compound	symmetry	functional	incompressibility [GPa]
CaF16Li14	Cmce	ML-DFT (r2SCAN)	68